# Machine-learning estimates for possibly hypothetical materials (not calculations)

* amorphous Ge34In10Si6Te50: ML-HSE06 (remark: a learned potential made the glass) estimated band gap (tail states excluded) 1.34 eV
* amorphous As16Ge27Te53Si4: ML-r2SCAN+D3 (remark: a learned potential made the glass) estimated band gap (tail states excluded) 1.01 eV
* amorphous Se34Ge12Te45S9: ML-r2SCAN+D3 (remark: a learned potential made the glass) estimated band gap (tail states excluded) 1.18 eV
* amorphous 97SiO2–3TiO2 (mol%): ML-HSE06 (remark: a learned potential made the glass) estimated band gap Eg including band-tail states 5.84 eV
* amorphous Si0.69Sr0.25Sc0.06O1.405N0.21: ML-HSE06 (remark: a learned potential made the glass) estimated band gap Eg including band-tail states 4.72 eV
* amorphous Ge48Si14Se38: ML-r2SCAN+D3 (remark: a learned potential made the glass) estimated band gap (tail states excluded) 1.36 eV
* amorphous 50.8SiO2–45.6MgO–3.6Sc2O3 (mol%): ML-r²SCAN (remark: a learned potential made the glass) estimated band gap Eg including band-tail states 4.34 eV
* amorphous Si14Ge5S81: ML-HSE06 (remark: a learned potential made the glass) estimated band gap (tail states excluded) 3.38 eV